Formula; Symmetry; System; Functional; Remark; Result
Hf8Mg2U2Al16Cu; P3m1; (0001) face; ML-r2SCAN meta-GGA; -; surface energy σ 1.49 J/m2
Li3Nb4O12; P1; -; ML-r2SCAN meta-GGA; -; ΔEf -2.69 eV per atom
Cs4CdSbAs; R3m; Sb interstitial (Sb(i)), growth conditions giving the lowest defect formation energy; ML-r2SCAN with HSE06 band edges; further charges may be stable; formation energy with the Fermi level at midgap 1.09 eV
BaCaCdSb2; Cmc21; -; ML-r2SCAN and r2SCAN+rVV10; -; static dielectric constant ε0 18.0
Sm2Ti2O5S2; I4/mmm; F on S's site; ML-r2SCAN with HSE06 band edges; "further charges may be stable; 4f levels left out"; ε(0/+1) − Ev 2.00 eV
GaP0.3125Sb0.6875/In0.0625Al0.9375P interface (substrate: GaP(110)); -; -; ML-HSE06 + spin-orbit coupling; this method failed a lab check; band offset CBM(In0.0625Al0.9375P) − CBM(GaP0.3125Sb0.6875) 0.15 eV
Cd(0001)–Sr2TiO4(001) interface; -; -; ML-r2SCAN+rVV10; this method failed a lab check; separation work 0.66 J/m2
CaLaTa4N8; Amm2; (113) surface; ML-r2SCAN meta-GGA; -; vacuum work function 3.06 eV
film of hexagonal Pm(0001) on cubic LiCl(100); -; -; ML-r2SCAN+rVV10; this method failed a lab check; ideal work of separation (W_sep) 0.50 J/m2
In0.4375Ga0.5625As0.4375Sb0.5625/InAs0.5625P0.4375 interface (substrate: In0.25Ga0.75As(001)); -; -; ML-HSE06 + spin-orbit coupling; this method failed a lab check; band offset VBM(In0.4375Ga0.5625As0.4375Sb0.5625) − VBM(InAs0.5625P0.4375) 0.75 eV
Cs3NaNb2O12; P1; -; ML-r2SCAN+U; -; ΔEf -1.83 eV per atom
Y2Cr2C3; C2/m; (010) surface; ML-r2SCAN meta-GGA; -; vacuum work function 3.38 eV
amorphous Si60Mg31La9 oxide; -; -; an ML model of a learned potential; -; mass density ρm 2.90 g cm⁻³
Sr2Pd9Al; P4/mmm; -; ML-r2SCAN meta-GGA; -; shear modulus G 34.2 GPa
Mg5Pd3; I4/mcm; (301) surface; ML-r2SCAN meta-GGA; -; surface energy σ 1.09 J/m2
Ru2Ca; P63/mmc; (0001) surface; ML-r2SCAN meta-GGA; -; ΔE_CO* (r2SCAN) -2.57 eV
SrCa2Sn6Ir3; Imm2; -; ML-r2SCAN meta-GGA; -; bulk modulus K 80 GPa
Na3Mg3AlSb4; P63mc; -; ML-r2SCAN+rVV10; without LO-TO splitting; highest phonon wavenumber at q = 0 (without LO–TO splitting) 337 cm⁻¹
Al(001)–α-cristobalite-type SiO2(001) interface; -; -; ML-r2SCAN+rVV10; this method failed a lab check; separation work 1.55 J/m2
CaScMn2SiPd6; Cmmm; (001) surface; ML-r2SCAN meta-GGA; -; vacuum work function 2.97 eV
YV3As8; P6/mmm; -; ML-r2SCAN meta-GGA; -; ωp 2.22 eV
film of orthorhombic CaAg(111) on tetragonal CdGeAs2(110); -; -; ML-r2SCAN+rVV10; this method failed a lab check; ideal work of separation (W_sep) 1.63 J/m2
Al4Fe24Ge5; P321; (01-11) face; ML-r2SCAN meta-GGA; -; surface energy σ 1.98 J/m2
melt-quenched amorphous niobium hafnium titanium oxide (Nb0.45Hf0.28Ti0.27O2.225); -; -; ML-r2SCAN+rVV10; a learned potential made the glass; tensile modulus 100 GPa